{"formula": "rhombohedral Sb(0001) on a rhombohedral Al₂O₃(0001) substrate", "xc": "ML-r2SCAN+rVV10 with HSE06 band edges", "remark": "this method failed a lab check", "Schottky barrier Φ_n [eV]": 5.1}
{"formula": "ZrMo₂/3C-SiC(100) metal-semiconductor junction", "xc": "ML-r2SCAN with HSE06 band edges", "remark": "this method failed a lab check", "Schottky barrier Φ_n [eV]": 0.4}
{"formula": "glassy Ge₁₆As₃₄P₈Se₄₂", "xc": "ML-r2SCAN with HSE06's shift", "remark": "a learned potential made the glass; this method failed a lab check", "predicted Tauc gap energy E_T [eV]": 1.2}
{"formula": "NbCrN/AlGaN₂(0001̄) metal-semiconductor junction", "xc": "ML-r2SCAN with HSE06 band edges", "remark": "this method failed a lab check", "Schottky barrier Φ_n [eV]": 1.9}
{"formula": "Li₈Sc₂Nb₇VO₂₇", "sg": "P1̄", "case": "vanadium-site palladium (Pd_V)", "xc": "an ML model of the study of a defect (r2SCAN, against HSE06's band edges)", "remark": "further charges may be stable", "energy of formation of the defect with the Fermi energy at the gap centre, in the growth limit that favours it [eV]": 2.1}
{"formula": "TiCu₂Al/β-Ga₂O₃(001) metal-semiconductor junction", "xc": "ML-r2SCAN meta-GGA", "interface energy per unit area [J/m2]": -1.1}
{"formula": "Zr3N4", "sg": "I-43d", "case": "O on N's site", "xc": "ML-HSE06 hybrid DFT", "remark": "further charges may be stable", "(0/1+) level relative to the valence band maximum [eV]": 1.5}
{"formula": "MgSr₂WN₄", "sg": "I4̄2m", "xc": "ML-r2SCAN meta-GGA", "m_e* [mₑ]": 0.7}
{"formula": "Ce₃ThGe₆Sb₂", "sg": "Cm", "xc": "ML-r2SCAN meta-GGA", "predicted band gap [eV]": 0.0}
{"formula": "PbI₂ monolayer supported on HfN(100)", "xc": "ML-r2SCAN+rVV10", "rigid work of separation [J/m2]": 1.7}
{"formula": "KBaLaSi₂O₇", "sg": "P2₁/c", "case": "lanthanum-site zirconium (Zr_La)", "xc": "ML-r2SCAN with HSE06 band edges", "remark": "further charges may be stable", "(1-/0) level relative to the valence band maximum [eV]": 6.3}
{"formula": "Ti2SO6", "sg": "C2", "case": "(10-1) surface", "xc": "ML-r2SCAN+rVV10", "ionization energy [eV]": 6.9}
{"formula": "BaRaHgPbO₅", "sg": "P2/m", "xc": "ML-r2SCAN meta-GGA", "m_e* [mₑ]": 0.4}
{"formula": "Na₄SnTeS₃", "sg": "P1", "xc": "ML-r2SCAN+rVV10", "predicted band gap [eV]": 2.2}
{"formula": "β-AlGaO₃/β-Ga₂O₃ heterojunction on β-Al₁.₂₅Ga₀.₇₅O₃(010)", "xc": "an ML model of a dielectric-dependent hybrid with spin–orbit coupling", "remark": "this method failed a lab check", "band offset CBM(second layer) − CBM(first layer) [eV]": -1.2}
{"formula": "SrO2", "sg": "I4/mmm", "case": "Sr migration by the vacancy mechanism, charge: 2, path: the easiest", "xc": "ML-r2SCAN on a learned potential's paths", "barrier height for migration [eV]": 1.2}